Values estimated by a neural network for real and hypothetical materials

ML-r²SCAN predicts that NaMg₄SiIO₁₀ [P2₁] has an enthalpy of formation of -2.26 eV atom⁻¹. ML-r²SCAN predicts that Pr₆Si₄Se₁₇ [P1̄] has an enthalpy of formation of -1.50 eV atom⁻¹.